Estimates, from a fitted model

ML-estimated index of refraction:
LiLa3O5 (No. 33): 2.1
AgTi2AuO6: 2.6
Mg0.035Zr0.035Ga0.0465Al0.8835N (No. 186): 2.2
RbAg2Cl3: 1.7
BaGa4Ni2I18: 2.3
NiGeF6: 1.5
Ca3W2(GeO4)3: 1.9
K4VNO3: 1.8
Sr7F12Br2: 1.5
BaLa2Mn3O7: 2.1
Cd2GeSe4: 2.6
Cs2Fe3Cl8: 1.7
K0.9Na0.1FeS2O8: 1.7
Cu2CrSbO6: 2.4
SnAs6S10: 2.9
Cd13Te9Se4: 2.7
Al2Fe3Ge3O12: 1.9
Rb3InPd2S5: 2.3
BaNa4O3 (No. 61): 1.7
ZnSeS3: 2.5
BaCa4Si2N6 (No. 70): 2.2
BiP3Br10O4: 2.0
Mn3Al2(TiO4)3: 2.1
ZrF2.07H0.8: 1.9
AgRe(SeO4)2: 2.1
MnCuSiO4: 2.0
NaRbSeO4 (No. 173): 1.5
Zr2SnSe6: 3.8
K2ZrH6: 1.8
BaTiP2O8: 1.8
Zn2CrBr4: 2.0
Al0.45Ga0.55N: 2.2